Compound & Space group & Theory & Result \\
\hline
Tm$_{2}$Ru$_{2}$Zn & P4/mbm, no. 127 & ML-r2SCAN & plasma energy ħω_p 3.04 eV \\
CsTlHgF$_{6}$ & P2$_{1}$, no. 4 & ML-r2SCAN & CBM effective mass 0.65 mₑ \\